Estimated by a model fitted to DFT

ML-r²SCAN+rVV10 run on Ta2GaC (0001) (P63/mmc) with a Mg (10-11) (P63/mmc) overlayer finished: W_sep = 2.91 J m-2
ML-r²SCAN+rVV10 run on Nb2B3 (010) (Cmcm) with a ScPt3 (110) (Pm-3m) overlayer finished: W_sep = 4.73 J m-2
ML-r²SCAN+rVV10 run on NbN (10-12) (P-6m2) with a ZrSi2 (010) (Cmcm) overlayer finished: W_sep = 4.2 J m-2
ML-r²SCAN+rVV10 run on ZnO (10-10) (P63mc) with a SrTe (100) (Fm-3m) overlayer finished: W_sep = 0.88 J m-2
ML-r²SCAN+rVV10 run on MgF2 (100) with a Mg (0001) overlayer (remark: this method failed a lab check: a work of adhesion's change between two substrates) finished: W_sep = 0.3 J m-2
ML-r²SCAN+rVV10 run on Ta (110) (Im-3m) with a TiAl3 (001) (I4/mmm) overlayer finished: W_sep = 4.67 J m-2
ML-r²SCAN+rVV10 run on NbAs2 (001) (C2/m) with a ZrTe3 (10-1) (P21/m) overlayer finished: W_sep = 1.74 J m-2
ML-r²SCAN+rVV10 run on Mo2B (211) (I4/mcm) with a V3S (101) (I-42m) overlayer finished: W_sep = 4.51 J m-2
ML-r²SCAN+rVV10 run on Ca3VN3 (001) (Cmcm) with a V3S (110) (I-42m) overlayer (remark: this method failed a lab check: work of separation) finished: W_sep = 2.1 J m-2
ML-r²SCAN+rVV10 run on Sc2C (0001) (P-3m1) with a B13C2 (0001) (R-3m) overlayer finished: W_sep = 4.22 J m-2
ML-r²SCAN+rVV10 run on RbErS2 (10-14) (R-3m) with a La2O2Te (103) (I4/mmm) overlayer finished: W_sep = 1.03 J m-2
ML-r²SCAN+rVV10 run on NiSi2 (111) with a Rh (111) overlayer (remark: this method has passed no lab check, and failed one on pairs that react) finished: W_sep = 4.29 J m-2
ML-r²SCAN+rVV10 run on KTaO3 (110) with a CuZn (110) overlayer (remark: this method failed a lab check: a work of adhesion's change between two substrates) finished: W_sep = 0.71 J m-2
ML-r²SCAN+rVV10 run on HfO2 (101) (P42/nmc) with a WSi2 (001) (I4/mmm) overlayer (remark: this method failed a lab check: work of separation) finished: W_sep = 1.82 J m-2
ML-r²SCAN+rVV10 run on Tm2O3 (110) (Ia-3) with a NdHg (110) (Pm-3m) overlayer (remark: this method failed a lab check: work of separation) finished: W_sep = 2.3 J m-2
ML-r²SCAN+rVV10 run on RbHoO2 (10-14) (R-3m) with a Hf3AlN (001) (Cmcm) overlayer (remark: this method failed a lab check: work of separation) finished: W_sep = 1.67 J m-2
ML-r²SCAN+rVV10 run on IrSi (101) (Pnma) with a V3Si (100) (Pm-3n) overlayer finished: W_sep = 4.5 J m-2
ML-r²SCAN+rVV10 run on Cd (10-11) (P63/mmc) with a MoSi2 (001) (I4/mmm) overlayer finished: W_sep = 1.63 J m-2
ML-r²SCAN+rVV10 run on HoTl (111) (Pm-3m) with a TaN (10-10) (P-62m) overlayer finished: W_sep = 3.41 J m-2
ML-r²SCAN+rVV10 run on AlInAs2 (100) (P-4m2) [zincblende (110)] with a Bi2O2Te (103) (I4/mmm) overlayer finished: W_sep = 0.9 J m-2
ML-r²SCAN+rVV10 run on LiRhO2 (10-14) (R-3m) with a Ni2Si (001) (Pnma) overlayer (remark: this method failed a lab check: work of separation) finished: W_sep = 2.35 J m-2
ML-r²SCAN+rVV10 run on Al3Sc(111) on Mo2N(101) (anti-anatase structure) (remark: this method has passed no lab check, and failed one on pairs that react) finished: W_sep = 3.22 J m-2
ML-r²SCAN+rVV10 run on Fm-3m SrS(100) on I-43m Li3NbO4(100) finished: W_sep = 0.48 J m-2
ML-r²SCAN+rVV10 run on Sb2Te3 (0001) (R-3m) with a Rb2TeCl6 (100) (Fm-3m) overlayer finished: W_sep = 0.15 J m-2